According to ML-r2SCAN with HSE06 band edges, a vacancy on the Al sublattice (VAl) in YAl₃P₄ (Cm, monoclinic) (in the growth that favours it most) (remark: further charges may be stable) has a formation energy for EF in the middle of the band gap of 2.6 eV.

According to ML-r2SCAN+rVV10 with HSE06 band edges, P63mc BeO(11-20) on P-31m Li2ZrF6(10-10) has a valence-band edge of BeO above that of Li₂ZrF₆ of 2.9 eV.

According to ML-r2SCAN+rVV10, the Ir(001)/C-ended antiperovskite-type Ti₃AlC(111) interface (remark: this method failed a lab check) has an ideal work of separation (W_sep) of 5.9 J/m^2.

At the ML-DFT (r2SCAN) level, ZnInGaS₄ (I4̄, tetragonal) (at 300 K) shows an isotopically pure κph of 10 W/(m·K).